Within ML-r2SCAN, Ca2Ag5Pt4 (space group C2/m) is found to have an ε2^inter(0.75 eV) of 38.9. calcium titanium vanadium sulfide (Ca2TiVS6) (space group Fm-3m, No. 225) was studied in ML-r2SCAN, where its ε2^inter(0.75 eV) equals 7.6. Within ML-r²SCAN+rVV10, AsNSbSr4 (space group Cmcm, No. 63) is found to have an ε2^inter(0.75 eV) of 10.5. Y2NiZn2 (space group C2/m) was studied in ML-r2SCAN, where its ε2^inter(0.75 eV) equals 57. Ni2Zn2P (space group P4/mbm) was studied in ML-r2SCAN, where its ε2^inter(0.75 eV) equals 27.7. neodymium manganese boride (NdMn3B) (space group P4mm, No. 99) was studied in ML-r2SCAN, where its ε2^inter(0.75 eV) equals 40.5. intermetallic HfCu2Zn (space group P63/mmc, No. 194) was studied in ML-r2SCAN, where its ε2^inter(0.75 eV) equals 35.6. intermetallic Pd4AuZn3 (space group P4/mmm, No. 123) was studied in ML-r2SCAN, where its ε2^inter(0.75 eV) equals 27.7.